1. Ir6 Mo1 Sn1 (P4/mmm, #123): ML-r2SCAN meta-GGA v<sub>m</sub> 3.41 km/s
2. Ba<sub>2</sub>Sc<sub>4</sub>Sb<sub>3</sub>N<sub>2</sub> (No. 139): ML-r2SCAN+rVV10 v<sub>m</sub> 2.96 km/s
3. Ti<sub>6</sub>NC (No. 155): ML-r2SCAN meta-GGA v<sub>m</sub> 4.28 km/s
4. Ti3V3Ge5 (C2/m): ML-r2SCAN meta-GGA v<sub>m</sub> 4.29 km/s
5. Y<sub>4</sub>HfS<sub>3</sub> (No. 225): ML-r2SCAN+rVV10 v<sub>m</sub> 3.28 km/s
6. LaMn<sub>2</sub>Si<sub>2</sub>B (No. 123): ML-r2SCAN meta-GGA v<sub>m</sub> 4.32 km/s
7. Th2Ir2Si2B (C2/m): ML-r2SCAN meta-GGA v<sub>m</sub> 2.79 km/s
8. Y<sub>2</sub>InB<sub>2</sub> (No. 187): ML-r2SCAN meta-GGA v<sub>m</sub> 3.57 km/s